Estimates, from a fitted model

Columns: ML-estimated optical dielectric constant; ML-estimated band gap [eV]; ML-estimated Debye temperature [K]; ML-estimated volume per atom [Å³ per atom]
B2 In2 Mo1 Se8: 7.1 1.70 189 24
Fe0.874Co0.046O: 6.6 1.19 466 10.1
Li1 Nb1 O5 Si1: 3.7 4.42 566 11.6
Ca2 Mg1 N2: 4.9 2.44 514 16.0
As2 Se5: 8 1.80 159 27
Cd2 Ce1 Te5: 11 0.88 169 32
Ba7 Cl18 Co2: 3.0 3.97 205 28
Mg1 Sb2: 13 1.01 208 30
Bi0.08Y0.92VO4: 4.0 3.47 451 13.5
ZnGa4Sb4Se: 13 0.91 266 27
Cd1 Fe1 O4 Tl1: 5.3 1.70 315 13.0
KI0.94Br0.06: 2.7 5.96 131 44
Er1 Na1 Te2: 6.6 2.23 191 31
Si0.75Ge0.25V4S8: 11 0.45 395 17.4
F4 Fe1 Zn1 (P21/c): 2.2 4.96 406 12.0
Mg1 P6 Re3 Sn1: 16 0.50 416 16.0
Ba1 Br2 Cl3 Na3: 2.7 6.80 217 27
C2 Ca3: 7.6 1.41 352 22
Ge1 O1: 6.1 1.97 380 15.0
Cd0.82Zn0.18O: 5.1 2.51 353 12.5
SrB0.2La0.8FeO4: 4.7 2.50 414 13.1
Mg2C0.01Sn0.99 (Fm-3m): 17 0.33 346 26
Cl21 Cs3 Hf1 Se2 Zn3: 3.1 3.63 152 29
As5 Ga2 In1 Sc2: 12 0.79 279 23
Br8 Co1 Hg3: 4.3 2.86 104 31
Br3 S8: 4.8 2.44 156 28
P0.04V0.96O2: 7.2 0.70 569 10.6
Ca1 Cl4 Zn1: 2.8 6.38 216 26
Ge1 La4 S8: 6.3 2.58 284 24
Hf2Sn3I14: 6.2 1.88 110 41
Ga1 I1 (F-43m): 7.1 2.60 150 34